Output of a DFT surrogate

With ML-r2SCAN with HSE06's shift, we obtain for amorphous (Y2O3)0.37(SiO2)0.521(ZrO2)0.11 (remark: a learned potential made the glass; this method failed a lab check) a predicted Tauc bandgap Eg of 5.82 eV.
Calculations on amorphous Ge48Si28Te24 (at.%) with ML-r2SCAN with HSE06's shift (remark: a learned potential made the glass; this method failed a lab check) yield a predicted Tauc bandgap Eg of 0.58 eV.
Calculations on glassy SiBOxNy (Si:B = 79:21, O:N = 87:13) with ML-r2SCAN with HSE06's shift (remark: a learned potential made the glass; this method failed a lab check) yield a predicted Tauc bandgap Eg of 6.23 eV.
With ML-r2SCAN with HSE06's shift, we obtain for amorphous (Sc2O3)0.333(ZrO2)0.387(HfO2)0.28 (remark: a learned potential made the glass; this method failed a lab check) a predicted Tauc bandgap Eg of 5.26 eV.
Calculations on amorphous (In2O3)0.64(B2O3)0.27(Li2O)0.09 with ML-r2SCAN with HSE06's shift (remark: a learned potential made the glass; this method failed a lab check) yield a predicted Tauc bandgap Eg of 2.82 eV.
With ML-r2SCAN with HSE06's shift, we obtain for amorphous Si0.74Hf0.26O0.8N0.8 (remark: a learned potential made the glass; this method failed a lab check) a predicted Tauc bandgap Eg of 4.13 eV.
Calculations on amorphous Sb32Se36S32 (at.%) with ML-r2SCAN with HSE06's shift (remark: a learned potential made the glass; this method failed a lab check) yield a predicted Tauc bandgap Eg of 1.38 eV.
With ML-r2SCAN with HSE06's shift, we obtain for amorphous In17Ge46Sb5Te32 (at.%) (remark: a learned potential made the glass; this method failed a lab check) a predicted Tauc bandgap Eg of 0.27 eV.
With ML-r2SCAN with HSE06's shift, we obtain for amorphous (TeO2)0.883(B2O3)0.117 (remark: a learned potential made the glass; this method failed a lab check) a predicted Tauc bandgap Eg of 3.60 eV.
With ML-r2SCAN with HSE06's shift, we obtain for amorphous La49Ti33Zr13Sr5 oxide (remark: a learned potential made the glass; this method failed a lab check) a predicted Tauc bandgap Eg of 4.66 eV.
With ML-r2SCAN with HSE06's shift, we obtain for amorphous (ZrO2)0.864(Ga2O3)0.085(Ta2O5)0.051 (remark: a learned potential made the glass; this method failed a lab check) a predicted Tauc bandgap Eg of 5.01 eV.
Calculations on amorphous Ge24Sb24S23Te29 with ML-r2SCAN with HSE06's shift (remark: a learned potential made the glass; this method failed a lab check) yield a predicted Tauc bandgap Eg of 0.66 eV.
With ML-r2SCAN with HSE06's shift, we obtain for amorphous Si45Se55 (remark: a learned potential made the glass; this method failed a lab check) a predicted Tauc bandgap Eg of 2.17 eV.
With ML-r2SCAN with HSE06's shift, we obtain for amorphous (ZrO2)0.465(WO3)0.303(In2O3)0.081(SiO2)0.151 (remark: a learned potential made the glass; this method failed a lab check) a predicted Tauc bandgap Eg of 4.28 eV.
Calculations on amorphous Ca52Si48 oxynitride with 65% N with ML-r2SCAN with HSE06's shift (remark: a learned potential made the glass; this method failed a lab check) yield a predicted Tauc bandgap Eg of 4.13 eV.
Calculations on amorphous (ZrO2)0.46(SiO2)0.41(TiO2)0.13 with ML-r2SCAN with HSE06's shift (remark: a learned potential made the glass; this method failed a lab check) yield a predicted Tauc bandgap Eg of 4.61 eV.
With ML-r2SCAN with HSE06's shift, we obtain for amorphous (Ta2O5)0.759(Al2O3)0.093(BaO)0.148 (remark: a learned potential made the glass; this method failed a lab check) a predicted Tauc bandgap Eg of 4.74 eV.
With ML-r2SCAN with HSE06's shift, we obtain for amorphous ZrO0.938N0.708 (remark: a learned potential made the glass; this method failed a lab check) a predicted Tauc bandgap Eg of 3.07 eV.
Calculations on amorphous (HfO2)0.639(Sc2O3)0.145(SiO2)0.157(Al2O3)0.06 with ML-r2SCAN with HSE06's shift (remark: a learned potential made the glass; this method failed a lab check) yield a predicted Tauc bandgap Eg of 5.65 eV.
With ML-r2SCAN with HSE06's shift, we obtain for amorphous Hf77Y13Si10 oxynitride with 83% N (remark: a learned potential made the glass; this method failed a lab check) a predicted Tauc bandgap Eg of 2.93 eV.
Calculations on amorphous Ge21Se67S12 (at.%) with ML-r2SCAN with HSE06's shift (remark: a learned potential made the glass; this method failed a lab check) yield a predicted Tauc bandgap Eg of 1.82 eV.
With ML-r2SCAN with HSE06's shift, we obtain for amorphous (Ta2O5)0.759(Bi2O3)0.093(CaO)0.148 (remark: a learned potential made the glass; this method failed a lab check) a predicted Tauc bandgap Eg of 4.53 eV.
Calculations on amorphous Ge22Te10Se47S21 (at.%) with ML-r2SCAN with HSE06's shift (remark: a learned potential made the glass; this method failed a lab check) yield a predicted Tauc bandgap Eg of 1.63 eV.
Calculations on amorphous Ge5As34Te61 (at.%) with ML-r2SCAN with HSE06's shift (remark: a learned potential made the glass; this method failed a lab check) yield a predicted Tauc bandgap Eg of 0.69 eV.
Calculations on amorphous Mg0.46B0.44Ca0.1O0.56N0.44 with ML-r2SCAN with HSE06's shift (remark: a learned potential made the glass; this method failed a lab check) yield a predicted Tauc bandgap Eg of 4.48 eV.
With ML-r2SCAN with HSE06's shift, we obtain for amorphous (SiO2)0.505(CaO)0.253(TiO2)0.189(Al2O3)0.053 (remark: a learned potential made the glass; this method failed a lab check) a predicted Tauc bandgap Eg of 4.66 eV.
Calculations on amorphous As56Ge24Se20 with ML-r2SCAN with HSE06's shift (remark: a learned potential made the glass; this method failed a lab check) yield a predicted Tauc bandgap Eg of 0.81 eV.
With ML-r2SCAN with HSE06's shift, we obtain for amorphous (HfO2)0.87(TeO2)0.13 (remark: a learned potential made the glass; this method failed a lab check) a predicted Tauc bandgap Eg of 4.46 eV.
Calculations on amorphous Zr54Mo32Al14 oxide with ML-r2SCAN with HSE06's shift (remark: a learned potential made the glass; this method failed a lab check) yield a predicted Tauc bandgap Eg of 4.03 eV.
Calculations on amorphous Hf0.83La0.09Al0.08O1.123N0.528 with ML-r2SCAN with HSE06's shift (remark: a learned potential made the glass; this method failed a lab check) yield a predicted Tauc bandgap Eg of 3.65 eV.
With ML-r2SCAN with HSE06's shift, we obtain for amorphous Ti63Bi26La11 oxide (remark: a learned potential made the glass; this method failed a lab check) a predicted Tauc bandgap Eg of 3.76 eV.
Calculations on amorphous La87Ti13 oxide with ML-r2SCAN with HSE06's shift (remark: a learned potential made the glass; this method failed a lab check) yield a predicted Tauc bandgap Eg of 4.69 eV.